Neural-network predictions for materials that may not exist:

ML-r2SCAN+rVV10 run on Cu₃Rb₂Se₄ (space group Ibam) finished: vibrational Helmholtz energy A_vib at 1000 K = -492 meV atom⁻¹
ML-r2SCAN+rVV10 run on Pd(001)/Li-ended γ-LiAlO2-structured LiAlO₂(101) interface (remark: this method failed a lab check) finished: effective work of adhesion min(W_sep, 2γ_metal) = 0.9 J/m²